Surrogate-model predictions

crystal  symmetry  case  method  remark  result
HfO2  P21/c  As migration by the vacancy mechanism, monoclinic, on O's site, paired with a vacancy of O, charge +1  ML-r2SCAN  -  migration barrier 2.87 eV
4H-carborundum  P63mc, #186  Cl on the C site paired with Cl on the C site (Cl_C–Cl_C)  surrogate HSE06  shallow levels aren't counted  charge-state transition level (+3/+2) under the CBM 1.65 eV
monoclinic zirconium(IV) oxide  P21/c, #14  interstitial F paired with Sn on the Zr site (F_i–Sn_Zr)  surrogate HSE06  -  Eb (neutral defects, energy released on pairing) 0.06 eV
w-aluminium nitride  -  Ti on the Al site paired with As on the N site (Ti_Al–As_N)  ML-predicted HSE06  -  Eb (As_N^0 + Ti_Al^+1 -> (As_N–Ti_Al)^+1, energy released on pairing) 0.47 eV
diamond-cubic germanium  -  interstitial O paired with Zn at a substitutional site (O_i–Zn_Ge)  ML-HSE06  -  Eb (neutral defects, energy released on pairing) 0.21 eV
hexagonal lanthanum sesquioxide  -  interstitial Be paired with Se on the O site (Be_i–Se_O)  ML-estimated HSE06  shallow levels aren't counted  charge-state transition level (+6/+4) referenced to the VBM 0.66 eV
rock-salt magnesium monoxide  -  migration of the Ag_Mg–Va_Mg pair, q = -3  surrogate r2SCAN  -  migration barrier 1.95 eV
wurtzite zinc monoxide  -  Pd_i diffusion, q = +3  ML-predicted r2SCAN  -  migration barrier 0.93 eV
sinoite (disilicon dinitride oxide)  -  O antisite on the N site paired with Cl on the N site (O_N–Cl_N)  ML-predicted HSE06  -  Eb (Cl_N^0 + O_N^-1 -> (Cl_N–O_N)^-1, energy released on pairing) 1.14 eV
cubic gallium monoarsenide  -  Mg on the Ga site paired with C on the As site (Mg_Ga–C_As)  surrogate HSE06  -  Eb (Fermi level at the conduction band minimum, energy released on pairing) -0.15 eV
rutile GeO2  P42/mnm  F on O's site next to Ti on Ge's site  surrogate HSE06  -  Eb (F_O^+1 + Ti_Ge^0 -> (F_O–Ti_Ge)^+1, energy released on pairing) 0.12 eV
α-gallium mononitride  -  interstitial N paired with Y on the Ga site (N_i–Y_Ga)  estimated HSE06  shallow levels aren't counted  charge-state transition level (0/-1) referenced to the VBM 2.41 eV
InGaZnO4 (indium gallium zinc oxide)  P2/m, #10  Fe on the Ga site paired with Ca on the Ga site (Fe_Ga–Ca_Ga), ordered alloy  estimated HSE06  -  Eb (Ca_Ga^0 + Fe_Ga^0 -> (Ca_Ga–Fe_Ga)^0, energy released on pairing) 0.48 eV
fluorite calcium difluoride  -  O on the F site paired with Ga on the Ca site (O_F–Ga_Ca)  ML-predicted HSE06  -  Eb (Ga_Ca^+1 + O_F^-1 -> (Ga_Ca–O_F)^0, energy released on pairing) 1.7 eV
C (carbon)  Fd-3m, #227  interstitial C paired with Si at a substitutional site (C_i–Si_C)  ML-HSE06  shallow levels aren't counted  charge-state transition level (-1/-2) referenced to the VBM 4.59 eV
α-aluminum(III) oxide  -  Na on the Al site paired with Ca on the Al site (Na_Al–Ca_Al)  estimated HSE06  shallow levels aren't counted  charge-state transition level (+2/+1) referenced to the VBM 0.42 eV